Estimated by a model fitted to DFT

Within ML-estimated HSE06, migration of interstitial nickel in In2O3 [Ia-3] (bixbyite, charge 0) is found to have a kinetic barrier to long-range diffusion of 1.04 eV.
Ca in interstitial configuration in charge state +2 in zinc-blende BAs was studied in estimated r2SCAN, where its hopping barrier for long-range diffusion equals 2.02 eV.
Fe migration by the vacancy mechanism in Cu [Fm-3m] (fcc, on Cu's site, paired with a vacancy of Cu) was studied in estimated r2SCAN, where its long-range migration barrier equals 0.81 eV.
Within ML-estimated r2SCAN, vacancy-mediated Lu_Zn (V_Zn partner) with charge -1 in ZnSe (zinc-blende) is found to have a hopping barrier for long-range diffusion of 1.64 eV.
Within ML-estimated r2SCAN, Pd migration by the interstitial mechanism in GaP [F-43m] (zinc-blende, charge +1) is found to have a migration barrier of 0.37 eV.
Within ML-r2SCAN, P on the O site paired with a O vacancy with charge 0 in Al2O3 [C2/m] (θ-phase) is found to have a migration barrier of 3.56 eV.
N interstitial carrying total charge -1 in SiC [F-43m] (3C) was studied in ML-predicted r2SCAN, where its migration barrier equals 2.43 eV.
Within surrogate HSE06, interstitial lanthanum diffusion in YOF [R-3m] (rhombohedral, charge +3) is found to have an activation energy for migration of 2.45 eV.